Approximate values from a learned model for real and hypothetical materials.

Calculations on Hf2RhGe (Amm2) with ML-DFT-r2SCAN yield a spectral width of the hyperbolic regime of 0.000 eV.